Estimates, from a fitted model

For each compound: ML-estimated volume per atom [Å³ per atom]; ML-estimated thermal conductivity [W/m·K]; ML-estimated Debye temperature Θ_D [K]; ML-estimated formation enthalpy [eV/atom]; ML-estimated H_V [GPa]
KVH2P2O6 is 12.71 2.7 410 -2.10 5.7
Ag4NdP12 is 19.47 1.7 350 -0.28 4.96
W2PrKO8 is 13.96 2.5 310 -2.70 4.38
Li6Te2B3Se3 is 19.72 2.2 230 -0.80 2.47
Y2EuClO4 is 16.04 3.8 350 -3.62 6.3
TlBrO3 is 17.31 1.1 180 -0.34 1.46
Nb2V4O15 is 15.69 3.8 410 -2.49 5.4
Ca10Tb3Co6Si12 is 20.4 6.2 370 -0.63 6.5
Tl2NiO is 19.42 9 140 -0.49 1.78
Na12Cl2O13 is 12.97 2.5 410 -1.44 1.45
Y0.92Sm0.08PS4 is 22.8 1.8 290 -1.24 2.44
H8S2N8O is 10.48 1.6 260 0.10 0.76
Dy3Li14Cs2O14 is 11.57 2.2 480 -2.45 4.42
CoBa2ClO3 is 18.13 1.6 270 -2.45 3.54
InNaTe2O8 is 12.23 5.2 410 -1.44 5.7
Bi2Co3S7Pd is 18.31 1.4 260 -0.48 3.01
Ta2CO6 is 12.20 4.8 410 -2.57 9.1
Ce2Eu13 is 46.4 1.2 120 -0.07 0.237
Sn4LiO is 22.0 15 220 -0.63 2.01
La4B2O is 23.3 6.3 230 -1.06 3.77
RuSn2Ba is 26.6 3.7 200 -0.50 2.95
Eu2Ir17 is 15.63 34 320 -0.17 4.75
La17O2F14 is 20.5 14 260 -2.91 3.70
Li4Te6ClOF is 23.4 0.8 190 -1.08 1.31
CuK3H5O11 is 12.26 1.4 280 -0.90 1.65
TiFe1.2Pt0.8 is 14.04 10 340 -0.53 8.3
AuTlS2 is 23.9 1.1 140 -0.17 1.04
Nb0.57Ta0.43B [Pnma] is 11.26 68 650 -0.84 24.2
BiEuSbS4 is 25.3 0.68 210 -0.94 1.28
AuIrGe2 is 16.69 12 240 -0.21 3.61
VIn0.3Sc0.7S2O8 is 13.45 2.4 370 -2.05 5.3
AgSiPHO4F is 12.42 1.0 310 -2.12 4.15